Approximate values from a learned model for real and hypothetical materials (not simulated directly).

We ran ML-r²SCAN on Ca4Cu4Sb6O21 in P-31m and found that its shear elastic modulus is 45.0 GPa.